{"formula": "NiGaCa", "sg": "Cmcm, orthorhombic", "case": "(1 5 1) surface plane", "xc": "ML-RPBE", "adsorption energy of CH3 by RPBE [eV]": 0.6}
{"formula": "Rb2TiSe3O12", "sg": "R-3m", "case": "(01-12) surface", "xc": "an ML model of the study of adsorption in HSE06 (starting from r²SCAN's structures)", "adsorption energy of OH by HSE06 [eV]": 2.0}
{"formula": "Ti2Co2O7", "sg": "C2/m, monoclinic", "case": "(1 1 1) surface plane", "xc": "an ML model of the study of adsorption in HSE06+D4 (starting from r²SCAN's structures)", "adsorption energy of CO by HSE06+D4 [eV]": -1.0}
{"formula": "BaCuGe", "sg": "P213", "case": "(201) surface", "xc": "ML-r2SCAN meta-GGA", "adsorption energy of N by r2SCAN [eV]": -0.1}
{"formula": "AlZn4AgAs6", "sg": "C222, orthorhombic", "case": "(0 1 1) surface plane", "xc": "ML-RPBE", "adsorption energy of N by RPBE [eV]": 1.0}
{"formula": "La2Si2O7", "sg": "Fd-3m, cubic", "case": "(2 1 0) surface plane", "xc": "ML-RPBE", "adsorption energy of H by RPBE [eV]": 0.5}
{"formula": "Al3Ba", "sg": "Pm-3m, cubic", "case": "(1 1 0) surface plane", "xc": "ML-RPBE", "adsorption energy of CH3 by RPBE [eV]": 0.5}
{"formula": "Sn4RhSr", "sg": "Cmcm, orthorhombic", "case": "(0 1 0) surface plane", "xc": "an ML model of the study of adsorption in HSE06+D4 (starting from r²SCAN's structures)", "adsorption energy of N by HSE06+D4 [eV]": 0.8}
{"formula": "HfTeSe", "sg": "P3m1", "case": "(01-11) surface", "xc": "ML-BEEF-vdW, on RPBE's structures", "adsorption energy of H by BEEF-vdW [eV]": 0.7}
{"formula": "Pt12Ge5", "sg": "I4/m", "case": "(210) surface", "xc": "ML-RPBE", "adsorption energy of N by RPBE [eV]": 0.9}
{"formula": "IrBaO3", "sg": "Cmcm, orthorhombic", "case": "(1 3 0) surface plane", "xc": "ML-r2SCAN meta-GGA", "adsorption energy of H by r2SCAN [eV]": -0.9}
{"formula": "CoRh5Se8", "sg": "P2, monoclinic", "case": "(1 0 0) surface plane", "xc": "ML-RPBE", "adsorption energy of H by RPBE [eV]": -0.1}
{"formula": "Sc2HgSe4", "sg": "Fd-3m, cubic", "case": "(3 1 1) surface plane", "xc": "an ML model of the study of adsorption in HSE06+D4 (starting from r²SCAN+rVV10's structures)", "adsorption energy of CO by HSE06+D4 [eV]": -0.7}
{"formula": "RhTaGe", "sg": "Pnma, orthorhombic", "case": "(3 0 1) surface plane", "xc": "ML-RPBE", "adsorption energy of CH3 by RPBE [eV]": 0.3}
{"formula": "Ir2CaSr2Ba", "sg": "Pnc2, orthorhombic", "case": "(1 1 1) surface plane", "xc": "ML-RPBE", "adsorption energy of CH3 by RPBE [eV]": 0.4}
{"formula": "IrPd", "sg": "P-6m2, hexagonal", "case": "(10-10) surface plane", "xc": "ML-RPBE", "adsorption energy of H by RPBE [eV]": -0.5}